1. SnSe$_2$ monolayer/NiSi$_2$(110) interface: ML-r2SCAN+rVV10 unrelaxed work of separation 0.51 J/m²
2. monolayer BiOBr on TaSe2: ML-r2SCAN+rVV10 unrelaxed work of separation 0.23 J/m²
3. Ba$_2$GaSnN (P4/mmm): ML-HSE06 predicted band gap 0.00 eV
4. Ra$_2$LaMoO$_6$ (C2/m): ML-r2SCAN+U bulk modulus 126 GPa
5. K$_3$ScBi$_2$PtSe$_8$ (P2$_1$/m): ML-r2SCAN+rVV10 mean electron effective mass 0.55 electron masses
6. melt-quenched amorphous Si$_{0.76}$Mg$_{0.2}$Hf$_{0.04}$O$_{0.81}$N$_{0.66}$: ML-r2SCAN+rVV10 (remark: a learned potential made the glass) formation energy -2.10 eV/atom
7. HfY gate electrode on a-Al$_2$O$_3$, with 7 interfacial O atoms per nm²: ML-r²SCAN (remark: a learned potential made the glass) unrelaxed work of separation 2.86 J/m²
8. junction between CdSeTe (37.5% Te) and MgS$_{0.0625}$Se$_{0.375}$Te$_{0.5625}$ on InP(001): ML-HSE06+SOC (remark: this method failed a lab check) electron barrier from the first layer into the second 1.22 eV